K₃Sb₃NpSe₈ [R3̄m] | ML-r2SCAN+rVV10 | m_e* (∥ ab): 3.7 m_e
CaBa₂Sb₂ [P3̄m1] | ML-r2SCAN+rVV10 | m_e* (∥ ab): 0.42 m_e
Li3TaO4 [I4/mmm] | ML-DFT-r2SCAN | m_e* (∥ ab): 0.34 m_e
TiBeLiF₇ [R3] | ML-DFT-r2SCAN | m_e* (∥ ab): 37 m_e
SrCu₄TiO₁₇As₄ [P42₁2] | ML-DFT-r2SCAN | m_e* (∥ ab): 10.7 m_e
Ca₄OCl₆ [P6₃mc] | ML-DFT-r2SCAN | m_e* (∥ ab): 2.56 m_e
CsNa4KAs2 [P-6m2] | ML-r2SCAN+rVV10 | m_e* (∥ ab): 0.145 m_e
Cr₁₂In₂Mg₃S₂₄ [I4̄m2] | ML-DFT-r2SCAN | m_e* (∥ ab): 0.54 m_e
W₂MoBe₃O₁₂ [P3₁21] | ML-DFT-r2SCAN | m_e* (∥ ab): 4.6 m_e
MnAsF₆ [P3̄1c] | ML-DFT-r2SCAN | m_e* (∥ ab): 0.83 m_e
NbTl₂CsS₄ [P4̄m2] | ML-r2SCAN+rVV10 | m_e* (∥ ab): 1.37 m_e
Ca7SeBr12 [R-3] | ML-r2SCAN+rVV10 | m_e* (∥ ab): 0.80 m_e
ordered SrS₀.₅Se₀.₅ [R3m] | ML-r2SCAN+rVV10 | m_e* (∥ ab): 0.50 m_e
FrPb(CO3)F [P-6m2] | ML-DFT-r2SCAN | m_e* (∥ ab): 0.58 m_e
PtSiO4 [P-3] | ML-DFT-r2SCAN | m_e* (∥ ab): 3.4 m_e
Sr3NiO4 [R-3c] | ML-r2SCAN+U | m_e* (∥ ab): 10.6 m_e
InPb2GaBr6 [R3] | ML-r2SCAN+rVV10 | m_e* (∥ ab): 1.29 m_e
CaSn2S3 [I4/mmm] | ML-DFT-r2SCAN | m_e* (∥ ab): 0.129 m_e
AlLaS₂F₂ [P4mm] | ML-DFT-r2SCAN | m_e* (∥ ab): 0.41 m_e
In₄Sr₃O₉ [R32] | ML-DFT-r2SCAN | m_e* (∥ ab): 0.32 m_e
PdAgRbBr₆ [P312] | ML-r2SCAN+rVV10 | m_e* (∥ ab): 3.6 m_e
Ba₂SeSnO₆ [I4/mmm] | ML-r2SCAN+U | m_e* (∥ ab): 0.37 m_e
Bi₆TeO₁₂ [R3̄] | ML-DFT-r2SCAN | m_e* (∥ ab): 1.64 m_e
LuBi3WN2O14 [R3m] | ML-DFT-r2SCAN | m_e* (∥ ab): 1.55 m_e